Task: estimate the ML-r2SCAN result for the (100) face of Ba6Mg23Si (#225).
Answer: surface energy 0.63 J/m²

Q: What does ML-r2SCAN and r2SCAN+rVV10 give for HgAl2Se2 (#166)?
A: The static dielectric constant is 8.6.

Task: estimate the ML-r2SCAN+rVV10 result for the (101) face of Ta2Nb5 (#139).
Answer: work function 3.95 eV

Task: estimate the ML-r2SCAN result for Ta2MoPt (#123).
Answer: bulk modulus 251 GPa